Approximate values from a learned model for materials that may not exist (not first-principles results)

We ran ML-r2SCAN+rVV10 on a (10-11)-oriented hexagonal AuK₃Se₂ surface [P6₃/mmc, #194] and found that its ionization potential (IP) is 3.25 eV.

We ran ML-r2SCAN on a (001)-oriented monoclinic Cr₅FrS₈ surface [C2/m, #12] and found that its ionization potential (IP) is 3.62 eV.

We ran ML-r2SCAN+rVV10 on a (010)-oriented orthorhombic GeBr₃ surface [Pnma, #62] and found that its ionization potential (IP) is 7.31 eV.

We ran ML-r2SCAN+rVV10 on a (10-10)-oriented hexagonal ZrTl₂Si₃S₉ surface [P6₃/m, #176] and found that its ionization potential (IP) is 5.95 eV.